Estimated by a model fitted to DFT

formula  method  remark  work of separation [J m⁻²]
tetragonal Ta5Ge3(110) deposited on MAX-phase V2GaC(0001)  ML-r2SCAN+rVV10  -  5.24
cubic TiRu(100) deposited on rhombohedral Ti5Al2C3(0001)  ML-r2SCAN+rVV10  -  4.98
Fd-3m TiW(100) [bcc (100)] on Fm-3m Au(100)  ML-r2SCAN+rVV10  -  4.12
Im-3m Li(100) on P4/nmm TaMoN(001)  ML-r2SCAN+rVV10  -  1.5
Fm-3m Cu(111) on R-3m Bi3Se4(0001)  ML-r2SCAN+rVV10  -  0.99
γ′-Cu3Al(021) deposited on trigonal Ge2As2Te5(0001)  ML-r2SCAN+rVV10  this method failed a lab check: work of separation  0.99
cubic CoAl(110) deposited on orthorhombic Zr3AlN(010)  ML-r2SCAN+rVV10  -  4
perovskite SrBiO3(010) deposited on cubic ZnAl2O4(110)  ML-r2SCAN+rVV10  -  2.6
tetragonal NiSi3P4(102) deposited on cubic ScNiSb(110)  ML-r2SCAN+rVV10  -  1.71
hexagonal Re(0001) deposited on tetragonal CuInSe2(101)  ML-r2SCAN+rVV10  this method failed a lab check: work of separation  1.78
rhombohedral Bi2Te2Se(0001) deposited on rhombohedral AgScO2(0001)  ML-r2SCAN+rVV10  -  0.96
cubic SrPd2(111) deposited on cubic ZrMo2(111)  ML-r2SCAN+rVV10  -  3.75
fcc Co(100) deposited on tetragonal CdZnTe2(100) [zincblende (110)]  ML-r2SCAN+rVV10  this method failed a lab check: work of separation  1.55
tetragonal TaP(103) deposited on α-Ga(001)  ML-r2SCAN+rVV10  -  1.52
orthorhombic Zr3AlN(021) deposited on tetragonal Ba2HfS4(001)  ML-r2SCAN+rVV10  this method failed a lab check: work of separation  1.33
tetragonal Nb3B2(111) deposited on orthorhombic Cu3Ge(100)  ML-r2SCAN+rVV10  -  3.8
TaN(10-10) (P-62m) deposited on orthorhombic Ni3B(010)  ML-r2SCAN+rVV10  -  4.47
Im-3m Ta(110) on P6/mmm TaB2(10-12)  ML-r2SCAN+rVV10  -  4.63
monoclinic TaSe3(10-2) deposited on trigonal Ti2O(01-11)  ML-r2SCAN+rVV10  -  1.89
tetragonal Ta5Si3(110) deposited on rock-salt InTe(110)  ML-r2SCAN+rVV10  -  2.35
orthorhombic SrCO3(001) deposited on cubic ZrO2(110)  ML-r2SCAN+rVV10  -  1.42
P6/mmm SrAg5(10-10) on I-42d SiO2(110)  ML-r2SCAN+rVV10  this method failed a lab check: work of separation  2.07
Fm-3m Co2MnSi(110) on F-43m ZnS(110)  ML-r2SCAN+rVV10  this method failed a lab check: work of separation  1.33
bcc Li(111) deposited on fcc Rh(100)  ML-r2SCAN+rVV10  -  3.41